Machine-learning estimates, not calculations

ML-estimated r2SCAN+rVV10 predicts that Fm-3m Na2Te(110) covered by P6/mmm AlB2(10-12) (remark: this method failed a lab check: work of separation) has a work of separation of 0.77 J/m2. ML-estimated r2SCAN+rVV10 predicts that Ag(111) on ZnF2(110) (rutile structure) (remark: this method failed a lab check: a work of adhesion's change between two substrates) has a work of separation of 0.59 J/m2. ML-estimated r2SCAN+rVV10 predicts that Pbca PdSe2(001) covered by Fm-3m Ag(110) (remark: this method failed a lab check: work of separation) has a work of separation of 1.07 J/m2. ML-estimated r2SCAN+rVV10 gives Fm-3m YN(100) covered by Fm-3m Cs2SnCl6(100) a work of separation of 0.18 J/m2. ML-estimated r2SCAN+rVV10 gives Pnma SrNbO3(010) on P-3m1 Ti2O(01-11) a work of separation of 2.76 J/m2. ML-estimated r2SCAN+rVV10 predicts that Tl(0001) on In2O3(110) (bixbyite structure) (remark: this method failed a lab check: a work of adhesion's change between two substrates) has a work of separation of 1.01 J/m2. ML-estimated r2SCAN+rVV10 predicts that Pm-3m LaZn(110) on Fd-3m Y2Ti2O7(110) (remark: this method failed a lab check: work of separation) has a work of separation of 1.67 J/m2. ML-estimated r2SCAN+rVV10 gives La(001) on top of TaC(110) (remark: this method has passed no lab check, and failed one on pairs that react) a work of separation of 3.71 J/m2. ML-estimated r2SCAN+rVV10 predicts that P63/mmc Er(10-10) on P4/nmm CaHBr(001) (remark: this method failed a lab check: work of separation) has a work of separation of 0.41 J/m2. ML-estimated r2SCAN+rVV10 predicts that I4/mcm CuAl2(211) covered by P63/mmc Hf(0001) has a work of separation of 3.57 J/m2. ML-estimated r2SCAN+rVV10 predicts that Pm-3m NiAl(110) on Fm-3m LiF(100) (remark: this method failed a lab check: work of separation) has a work of separation of 0.41 J/m2. ML-estimated r2SCAN+rVV10 predicts that P63/mmc ZrNi3(0001) covered by P6/mmm SrPd5(10-10) has a work of separation of 3.95 J/m2. ML-estimated r2SCAN+rVV10 predicts that Pnma NiSi(001) covered by I41md TaAs(103) has a work of separation of 2.56 J/m2. ML-estimated r2SCAN+rVV10 gives Ru(0001) on CeO2(110) (fluorite structure) (remark: this method failed a lab check: a work of adhesion's change between two substrates) a work of separation of 1.86 J/m2. ML-estimated r2SCAN+rVV10 predicts that Fm-3m LiF(100) on Pnma SrZrO3(001) has a work of separation of 0.59 J/m2. ML-estimated r2SCAN+rVV10 gives P-3m1 Ge2Sb2Te5(0001) covered by P6222 NbGe2(0001) (remark: this method failed a lab check: work of separation) a work of separation of 1.07 J/m2.